Estimates from a network trained on simulations for possibly hypothetical materials (not first-principles results)

La4Sn2Fe in I4/mmm, no. 139 was studied in ML-DFT-r2SCAN, where its elastic constant (C11) equals 92 GPa.
Within ML-r2SCAN shifted to the HSE06 gap, K2FeCuH6 in P-3m1, no. 164 is found to have an onset of direct absorption at 1 per μm of 2.7 eV.
Within ML-r2SCAN+rVV10 and r2SCAN, ScAgTeSe in P21, no. 4 is found to have a size of hydrostatic d of 2.5 pC/N.
PbBiO2At in I4mm was studied in ML-DFT-r2SCAN, where its hole density of states mass equals 2.1 m_e.
the nickel (001)–C-terminated tungsten carbide-structured molybdenum monocarbide (0001) interface was studied in ML-r2SCAN+rVV10 (remark: this method failed a lab check), where its contact angle equals 2 degrees.
ScV4Ru5 in P4/mmm was studied in ML-DFT-r2SCAN, where its interband ε2 (0.5 eV) equals 76.
Within ML-r2SCAN+rVV10, Tl2Th3Te6 in C2/m, no. 12 is found to have a density of 7.4 g/cm³.
HoGa2In in P63/mmc was studied in ML-DFT-r2SCAN, where its lowest plasma frequency equals 4.0 eV.
RbCeO2 in R-3m, no. 166 was studied in ML-r2SCAN+U, where its distance to the next conduction band of its spin equals 0.3 eV.
Within ML-DFT-r2SCAN, Ca2RuGe in Fm-3m, no. 225 is found to have a permittivity at 633 nm (ε2) of 13.
Within ML-r2SCAN+rVV10, C28H12F4P4O2S2 in P-1, no. 2 is found to have a distance to the next conduction band of 0.1 eV.
Within ML-DFT-HSE06, Ga vacancy in GaAlTe3 in Cc (remark: further charges may be stable) is found to have a transition level below conduction band (0/-1) of 1.2 eV.
Y10Ge3Sb3 in P-62m, no. 189 was studied in ML-DFT-r2SCAN, where its transverse sound speed equals 2.9 km/s.
Within ML-r2SCAN+U and HSE06, CoZnV2O7 in P1, no. 1 is found to have a refractive index of 2.1.
Within ML-r2SCAN+rVV10 with HSE06 band edges, cubic lanthanum tristannide (110)/rhombohedral gallium oxide (0001) (remark: this method failed a lab check) is found to have a hole barrier of 3.9 eV.
Cs2Ba3Tl2Ir2O13 in R3, no. 146 was studied in ML-DFT-r2SCAN, where its cohesive energy equals 4.4 eV/atom.